Machine-learning estimates, not calculations

| formula | method | remark | interface separation energy [J m⁻²] |
|---|---|---|---|
| tetragonal WSi₂(110)/orthorhombic La₃TaO₇(110) junction | surrogate r2SCAN+rVV10 | this method failed a lab check: work of separation | 1.44 |
| scheelite-type CaZnF₄(101)/monoclinic Ba₂TiO₄(001) junction | surrogate r2SCAN+rVV10 | - | 0.94 |
| rhombohedral Ti₂O₃(112̄0)/orthorhombic BaPd(010) junction | surrogate r2SCAN+rVV10 | - | 0.91 |
| cubic Fe(110)/hexagonal La(0001) junction | surrogate r2SCAN+rVV10 | - | 3.03 |